crystal, space group, case, functional, remark, result
Cu2GaHf, "Fm-3m, #225", -, ML-r2SCAN, -, bulk modulus 150 GPa
"Nb4N5(100) (I4/m)/Ge(111) (Fd-3m) Schottky contact, lattice match 4", -, -, ML-r²SCAN+rVV10 with HSE06 band edges, this method failed a lab check, electron barrier 0.73 eV
ordered MgSn0.5Ge0.5N2, "Pmn21, #31", substitutional Zn impurity at the Sn site, ML-r²SCAN with HSE06 band edges, further charges may be stable, transition level above valence band (0/-1) 1.01 eV
La3PSe6(0 1 0) surface, "Cmc21, #36", -, ML-r²SCAN+rVV10, -, ionization energy 5.34 eV
Al6Ba5O20Y4, "P63, #173", -, ML-r²SCAN+rVV10, -, formation energy -3.49 eV per atom
Mg5Pd6Pt, "P2/m, #10", -, ML-r2SCAN, -, estimated band gap 0.00 eV
SrZnF4, P4/mmm, -, ML-r2SCAN, -, hole mass 3.3 m_e
6H SiC(0001)B/HoN(100) (Fm-3m) stack, -, -, ML-r²SCAN+rVV10 with HSE06 band edges, 4f levels left out, valence offset (film less substrate) -0.38 eV
"Ga0.25Al0.75As/MgS heterostructure, strained to GaSb (001)", -, -, ML-HSE06 with spin–orbit coupling, this method failed a lab check, hole barrier from the first layer into the second 2.11 eV
CuHgO2, Imma, -, ML-r²SCAN+rVV10, -, estimated band gap 0.59 eV
KTcH2F8, P-1, -, ML-r2SCAN, -, static dielectric constant 5.12
PtSnSr2(0 0 1) surface, "Amm2, #38", -, ML-r²SCAN+rVV10, -, surface energy 0.53 J/m²
Hf3Ru4Sc2Si5, "P-1, #2", "Ru_Si–Si_Ru double antisite, charge: 0", ML-r2SCAN, -, energy to exchange two nearby atoms 2.20 eV
"Ba0.5Ca0.5Zr0.75Hf0.25O3/K0.5Ag0.5Nb0.75Sb0.25O3 heterostructure, strained to SrTiO3 (001)", -, -, an ML model of a dielectric-dependent hybrid with spin–orbit coupling, this method failed a lab check, hole barrier from the first layer into the second -0.52 eV
KScSe2, R-3m, -, ML-r2SCAN, -, bulk modulus 44.6 GPa
"glassy germanium-silicon-arsenic-tellurium-selenium (9 at.% Ge, 12 at.% Si, 41 at.% As, 31 at.% Te and 7 at.% Se)", -, -, ML-r²SCAN+D3, a learned potential made the glass, formation energy 0.05 eV/atom
glassy Te22Nb6.9Al3.9O67.2, -, -, ML-r2SCAN, a learned potential made the glass, static dielectric constant 20.8
Ag11Al3Cd3F32Rh2, "P21/c, #14", -, ML-r2SCAN, -, bulk modulus 65 GPa
HfSe2(0001) (P-3m1)/BaSiO3(001) (P212121) stack, -, -, ML-r²SCAN+rVV10 with HSE06 band edges, -, valence offset (film less substrate) 0.82 eV
amorphous Si91Al9 oxynitride with 39% N, -, -, ML-r²SCAN with HSE06's shift, a learned potential made the glass; this method failed a lab check, estimated Tauc gap 5.40 eV
PaPd12Sc3(0 0 1) surface, "P4/mmm, #123", -, ML-r2SCAN, -, work function 4.26 eV
BaCo2Si2, "I4/mmm, #139", -, ML-r2SCAN, -, phonon-limited resistivity at 300 K 19.7 μΩ cm
FeGaMg(1 1 0) surface, "I4/mmm, #139", -, ML-r2SCAN, -, work function 3.99 eV
1L WSe2 on a ZrN(100) electrode, -, -, ML-r²SCAN+rVV10 with HSE06 band edges, this method failed a lab check, electron barrier 0.31 eV